{"compound": "PtPd8Al2", "space_group": "Immm", "method": "ML-r²SCAN", "cohesive energy [eV atom⁻¹]": 4.60}